Q: What does ML-DFT (r2SCAN) give for YPd3 on Si(001)?
A: The interfacial energy is -0.04 J/m².

Task: estimate the ML-DFT (r2SCAN) result for VCoSi on diamond(111).
Answer: interfacial energy 3.86 J/m²

Task: estimate the ML-DFT (r2SCAN) result for ScGa2 on Ge(001).
Answer: interfacial energy 0.48 J/m²

Q: What does ML-DFT (r2SCAN) give for the ZnO(000-1)–NiSi₂ interface?
A: The interfacial energy is -1.37 J/m².

Q: What does ML-DFT (r2SCAN) give for the BAs(110)–BePd interface?
A: The interfacial energy is 1.36 J/m².

Task: estimate the ML-DFT (r2SCAN) result for PtSi on Cd2SeTe(110).
Answer: interfacial energy 0.78 J/m²

Task: estimate the ML-DFT (r2SCAN) result for the c-BN(110)–WRh₃ interface.
Answer: interfacial energy 4.16 J/m²

Task: estimate the ML-DFT (r2SCAN) result for Cu on BeTe(001).
Answer: interfacial energy 1.23 J/m²

Task: estimate the ML-DFT (r2SCAN) result for the Si(001)–RhGa interface.
Answer: interfacial energy 0.40 J/m²

Q: What does ML-DFT (r2SCAN) give for the CdS(000-1)–LaZn₄ interface?
A: The interfacial energy is -1.21 J/m².

Task: estimate the ML-DFT (r2SCAN) result for the GaN(0001)–GdSi interface.
Answer: interfacial energy 0.55 J/m²

Q: What does ML-DFT (r2SCAN) give for the InGaAs₂(110)–TiSb₂ interface?
A: The interfacial energy is 0.80 J/m².

Q: What does ML-DFT (r2SCAN) give for Hf3Si2 on AlN(0001)?
A: The interfacial energy is 2.16 J/m².

Task: estimate the ML-DFT (r2SCAN) result for the AlGaN₂(0001)–Sr₅Ge₃ interface.
Answer: interfacial energy 1.09 J/m²

Q: What does ML-DFT (r2SCAN) give for the AlSb(001)–LaGe interface?
A: The interfacial energy is -0.19 J/m².

Task: estimate the ML-DFT (r2SCAN) result for the AlSb(001)–ScIn₃ interface.
Answer: interfacial energy 0.38 J/m²